Predictions of a model fitted to DFT for materials that may not exist:

Formula  Symmetry  Case  Theory  Remark  Result
C$_9$Ga$_3$Hf$_5$In$_6$Pt$_6$  R-3, #148  -  ML-r²SCAN  -  shear modulus 63 GPa
R-3c Ba3W2O9(11-20) on P42/mnm GeO2(100)  -  -  ML-r2SCAN+rVV10  this method failed a lab check  work of separation 0.4 J/m²
amorphous Sr48Ca27Al25 oxide  -  -  ML-r2SCAN+rVV10  a learned potential made the glass  density 3.8 g/cm³
β-In$_{0.25}$Al$_{0.75}$GaO$_3$/β-Al$_{1.25}$In$_{0.25}$Ga$_{0.5}$O$_3$ heterostructure on a (010) β-Ga$_2$O$_3$ substrate  -  -  an ML model of a dielectric-dependent hybrid with spin–orbit coupling  this method failed a lab check  hole barrier from the first layer into the second 0.2 eV
Pnnm RuAs2(010) on P-3m1 MgAl2C2(10-11), fit 3  -  -  ML-r2SCAN+rVV10 with HSE06 band edges  -  valence offset (film less substrate) -0.4 eV
monolayer Sb2Te3 on ZrSiTe  -  -  ML-r2SCAN+rVV10  -  unrelaxed work of separation 0.3 J/m²
ZnSiAs$_2$(100) covered by In(001)  -  -  ML-r2SCAN+rVV10 with HSE06 band edges  this method failed a lab check  electron barrier 1.1 eV
Ta$_{46}$Se$_{31}$Al$_{23}$ glass  -  -  ML-r2SCAN+rVV10  a learned potential made the glass  density 9.6 g/cm³
GaHf$_2$InSc$_{19}$  R3, #146  -  ML-r²SCAN  -  plasma frequency 1.3 eV
La$_2$O$_3$–HfO$_2$–SiO$_2$–TiO$_2$ glass (17 mol% La$_2$O$_3$, 32.7 mol% HfO$_2$, 25.7 mol% SiO$_2$, 24.6 mol% TiO$_2$)  -  -  ML-r²SCAN  a learned potential made the glass  static dielectric constant 18
Al$_4$CaRhRuTi$_2$  P-6m2, #187  -  ML-r²SCAN  -  plasma frequency 2.8 eV
Ho2Al3Co6Ge  #191  -  ML-r²SCAN  -  phonon-limited resistivity at 300 K 48 μΩ cm
Ag$_3$CsLa$_2$Te$_5$  Cmcm, #63  neutral missing Te atom, Te-rich chemical potentials  ML-r2SCAN+rVV10  -  defect formation energy 2.5 eV
Rh$_2$S$_3$Sn  P-3m1, #164  (0001) surface plane  ML-PBEsol  -  work function 4.6 eV
O$_2$Si  I-42d, #122  H at an interstitial site  ML-HSE06  further charges may be stable  transition level above valence band (0/-1) 5.4 eV
Li$_4$Nb$_3$O$_{12}$Ta  R3, #146  Li vacancy (V$_{Li}$) diffusion, ion charge: 1, path: the easiest  ML-r2SCAN on a learned potential's paths  -  migration barrier 1.3 eV